Estimates, from a fitted model

# ML-estimated E_g [eV]; ML-estimated shear modulus [GPa]; ML-estimated average volume per atom [Å³ per atom]; ML-estimated formation energy [eV/atom]; ML-estimated bulk modulus [GPa]
Mg2SnSe4: 1.8, 22.5, 25.0, -1.01, 42.9
Cs1.7Tl0.3LiNbS4: 2.7, 9.3, 29.7, -1.34, 18.6
Sr2Pb0.98Zr0.02O4: 1.8, 49.6, 15.55, -2.35, 107
V1.96Ho0.04O5: 2.2, 36.8, 12.82, -2.33, 68
Rb3.9K0.1EuI6: 3.1, 6.3, 47.5, -1.75, 13.0
Al4ZnSb4Te: 1.7, 28.9, 28.7, -0.32, 55
FeRu(SeO3)3: 2.0, 22.7, 13.75, -1.09, 38.9
K2Dy2Ti3O9.7N0.3: 3.2, 68, 12.73, -3.25, 134
Sb1.9Tl0.1Se3: 1.1, 14.1, 27.4, -0.26, 30.5
Ga(BrO3)3: 4.8, 17.7, 14.77, -0.33, 25.8
Cu2ZnFeSe4: 0.8, 20.9, 21.4, -0.42, 60
Tb2V2ReO9: 0.8, 72, 12.16, -2.90, 154
CuSb0.918Y0.102As0.01Se1.81S0.15: 1.0, 21.6, 23.2, -0.36, 44.0
BaBiS3: 1.3, 23.2, 27.4, -1.18, 41.2
CoIn1.97Fe0.03O4: 2.5, 60, 12.34, -1.75, 174
Mn0.23Zn0.77GeN2: 2.9, 84, 11.97, -0.37, 170